Surrogate-model predictions for possibly hypothetical materials.

1. InGaAs (25% In)–InGaAs (81.25% In) heterointerface (substrate: GaP(001)): ML-HSE06+SOC (remark: this method failed a lab check) band offset CBM(In0.8125Ga0.1875As) − CBM(In0.25Ga0.75As) -0.45 eV
2. InAlN (12.5% In)–InAlN (6.25% In) heterointerface (substrate: GaN(0001)): ML-HSE06+SOC (remark: this method failed a lab check) band offset CBM(In0.0625Al0.9375N) − CBM(In0.125Al0.875N) 0.37 eV
3. InGaAs (43.75% In)–InAlP (75% In) heterointerface (substrate: GaAs(110)): ML-HSE06+SOC (remark: this method failed a lab check) band offset CBM(In0.75Al0.25P) − CBM(In0.4375Ga0.5625As) 0.45 eV
4. In0.8125Ga0.1875As0.8125Sb0.1875–GaPSb (31.25% Sb) heterointerface (substrate: In0.625Al0.375As(001)): ML-HSE06+SOC (remark: this method failed a lab check) band offset CBM(GaP0.6875Sb0.3125) − CBM(In0.8125Ga0.1875As0.8125Sb0.1875) 0.63 eV
5. InGaAs (87.5% In)–InAlSb (25% In) heterointerface (substrate: GaSb(001)): ML-HSE06+SOC (remark: this method failed a lab check) band offset CBM(In0.25Al0.75Sb) − CBM(In0.875Ga0.125As) 1.39 eV
6. In0.125Ga0.875As0.6875Sb0.3125–In0.25Al0.5625Ga0.1875As heterointerface (substrate: Ge(110)): ML-HSE06+SOC (remark: this method failed a lab check) band offset CBM(In0.25Al0.5625Ga0.1875As) − CBM(In0.125Ga0.875As0.6875Sb0.3125) 0.20 eV
7. GaAs/Al0.1875Ga0.8125As0.25P0.75 on InP(001): ML-HSE06+SOC (remark: this method failed a lab check) band offset CBM(Al0.1875Ga0.8125As0.25P0.75) − CBM(GaAs) 0.23 eV
8. InAs0.75P0.25/GaAs0.3125Sb0.6875 on GaSb(001): ML-HSE06+SOC (remark: this method failed a lab check) band offset CBM(GaAs0.3125Sb0.6875) − CBM(InAs0.75P0.25) 0.41 eV
9. GaAs–ZnMgS (12.5% Zn) heterointerface (substrate: Cd0.125Mg0.875S0.9375Se0.0625(001)): ML-HSE06+SOC (remark: this method failed a lab check) band offset CBM(Zn0.125Mg0.875S) − CBM(GaAs) 0.52 eV
10. In0.4375Al0.5625As/Al0.125Ga0.875As0.1875P0.8125 on Si(110): ML-HSE06+SOC (remark: this method failed a lab check) band offset CBM(Al0.125Ga0.875As0.1875P0.8125) − CBM(In0.4375Al0.5625As) 0.46 eV
11. Si0.53125Ge0.46875/AlAs0.9375P0.0625 on Si(110): ML-HSE06+SOC (remark: this method failed a lab check) band offset CBM(AlAs0.9375P0.0625) − CBM(Si0.53125Ge0.46875) -0.16 eV
12. Al0.1875Ga0.8125P0.5Sb0.5–InGaAs (31.25% In) heterointerface (substrate: GaAs(110)): ML-HSE06+SOC (remark: this method failed a lab check) band offset CBM(In0.3125Ga0.6875As) − CBM(Al0.1875Ga0.8125P0.5Sb0.5) -0.36 eV
13. Ge/InP on InAs0.625P0.375(001): ML-HSE06+SOC (remark: this method failed a lab check) band offset CBM(InP) − CBM(Ge) 0.32 eV
14. Si0.65625Ge0.21875Sn0.125–Si heterointerface (substrate: Si0.84375Ge0.15625(110)): ML-HSE06+SOC (remark: this method failed a lab check) band offset CBM(Si) − CBM(Si0.65625Ge0.21875Sn0.125) 0.10 eV
15. Ge/Al0.375Ga0.625As0.0625P0.9375 on Si0.34375Ge0.65625(001): ML-HSE06+SOC (remark: this method failed a lab check) band offset CBM(Al0.375Ga0.625As0.0625P0.9375) − CBM(Ge) -0.18 eV
16. InAlP (56.25% In)–InGaAs (18.75% In) heterointerface (substrate: GaAs(001)): ML-HSE06+SOC (remark: this method failed a lab check) band offset CBM(In0.1875Ga0.8125As) − CBM(In0.5625Al0.4375P) -0.40 eV
17. In0.4375Al0.25Ga0.3125P–AlGaAs (93.75% Al) heterointerface (substrate: GaSb(001)): ML-HSE06+SOC (remark: this method failed a lab check) band offset CBM(Al0.9375Ga0.0625As) − CBM(In0.4375Al0.25Ga0.3125P) 0.07 eV
18. InP–In0.125Al0.625Ga0.25As0.5P0.5 heterointerface (substrate: AlAs0.3125Sb0.6875(001)): ML-HSE06+SOC (remark: this method failed a lab check) band offset CBM(In0.125Al0.625Ga0.25As0.5P0.5) − CBM(InP) 0.26 eV
19. Al0.5625Ga0.4375As/In0.125Al0.75Ga0.125As0.875P0.125 on GaAs(110): ML-HSE06+SOC (remark: this method failed a lab check) band offset CBM(In0.125Al0.75Ga0.125As0.875P0.125) − CBM(Al0.5625Ga0.4375As) -0.18 eV
20. ZnCdSe (18.75% Zn)–Al0.0625Ga0.9375As0.3125Sb0.6875 heterointerface (substrate: GaSb(110)): ML-HSE06+SOC (remark: this method failed a lab check) band offset CBM(Al0.0625Ga0.9375As0.3125Sb0.6875) − CBM(Zn0.1875Cd0.8125Se) 0.27 eV
21. GaAs–Al0.875Ga0.125As0.6875Sb0.3125 heterointerface (substrate: InP(001)): ML-HSE06+SOC (remark: this method failed a lab check) band offset CBM(Al0.875Ga0.125As0.6875Sb0.3125) − CBM(GaAs) 0.57 eV
22. CdSe–AlSb heterointerface (substrate: Zn0.125Cd0.875Se(001)): ML-HSE06+SOC (remark: this method failed a lab check) band offset CBM(AlSb) − CBM(CdSe) 1.23 eV
23. In0.25Al0.125Ga0.625As–Hg0.1875Zn0.5Mg0.3125S heterointerface (substrate: GaAs(110)): ML-HSE06+SOC (remark: this method failed a lab check) band offset CBM(Hg0.1875Zn0.5Mg0.3125S) − CBM(In0.25Al0.125Ga0.625As) -0.17 eV
24. In0.4375Ga0.5625As/Si0.90625Sn0.09375 on Si0.5Ge0.5(001): ML-HSE06+SOC (remark: this method failed a lab check) band offset CBM(Si0.90625Sn0.09375) − CBM(In0.4375Ga0.5625As) -0.03 eV